Ca2Mg4Zn2CdSb3As3 (Pc, no. 7) by ML-r2SCAN (remark: without LO-TO splitting) → highest zone-center phonon 278 cm⁻¹
amorphous hafnium silicon aluminum oxide (Hf0.51Si0.31Al0.18O1.91) by ML-r2SCAN (remark: a learned potential made the glass) → static dielectric constant 11
amorphous Hf72Mg21Sr7 oxynitride with 6% N by ML-r2SCAN (remark: a learned potential made the glass) → static dielectric constant 18
Ti4Au4C3 (R-3m, no. 166) by ML-r2SCAN → shear modulus 74 GPa
NaVO(PO4) (P-1, no. 2) by ML-HSE06, on the structure from r2SCAN+U → electronic permittivity 3.6
Fr2OsCl6 (Fm-3m, no. 225) by ML-r2SCAN+rVV10 → hole mass 9 m_e
ZnScGaS4(101) surface (Imma, no. 74), from the bulk band edges by ML-r2SCAN → ionization energy 5.3 eV
MgZnSe2 (R3m), Al on Mg's site by ML-HSE06 (remark: further charges may be stable) → transition level above valence band (+1/0) 2.8 eV
SnNb3S6 (P6_322, no. 182) by ML-r2SCAN+rVV10 → formation energy -1.2 eV per atom
CaScAu2InSn (P-4m2, no. 115) by ML-r2SCAN, quasi-harmonic to first order → mean linear thermal expansion at 300 K by r2SCAN 13 10⁻⁶/K
KScMo3O8 (P63mc) by ML-r2SCAN+U (remark: without LO-TO splitting) → highest zone-center phonon 810 cm⁻¹
ZrTa3B8 (P6/mmm, no. 191) by ML-r2SCAN → shear modulus 219 GPa
SmTiGe (P4/nmm, no. 129) by ML-r2SCAN → bulk modulus 86 GPa
Sr3Ti2O7(001) (I4/mmm) covered by erbium arsenide (100) (Fm-3m) by ML-r2SCAN+rVV10 (remark: this method failed a lab check) → work of separation 1.0 J/m²
Ru (P6_3/mmc, no. 194), palladium dissolved at low concentration by ML-r2SCAN → heat of solution from its element 0.7 eV
Sc3V5Ga10Pt3 (P4/mmm) by ML-r2SCAN → plasma frequency 2.1 eV
tin telluride (100) (Fm-3m)/chromium sulfide bromide (001) (Pmmn) heterojunction, fit 2 by ML-r2SCAN+rVV10 with HSE06 band edges → valence offset (film less substrate) 1.8 eV
a-Sb-Se-Ge (31 at.% Se and 23 at.% Ge, balance Sb) by ML-r2SCAN+rVV10 (remark: a learned potential made the glass) → density 5.5 g/cm³
titanium(10-11)/h-BN monolayer junction by ML-r2SCAN+rVV10 → unrelaxed work of separation 1.9 J/m²
germanium/Zn0.5625Mg0.4375S0.25Se0.75 grown on GaAs(001) by ML-HSE06 with spin–orbit coupling (remark: this method failed a lab check) → hole barrier from the first layer into the second 2.0 eV
Cr2Rh(013) surface (Pnma, no. 62) by ML-PBEsol → surface energy 3.0 J/m²
silicon carbide (110) (F-43m) covered by barium hexafluorotitanate (01-12) (R-3m) by ML-r2SCAN+rVV10 (remark: this method failed a lab check) → work of separation 1.2 J/m²
Ga8SiOsRu6 (I-42m) by ML-r2SCAN → phonon-limited resistivity at 300 K 28 μΩ cm
sodium bifluoride (01-12) (R-3m) covered by AlGaAs2(112) (P-4m2) [zincblende (110)] by ML-r2SCAN+rVV10 (remark: this method failed a lab check) → work of separation 0.6 J/m²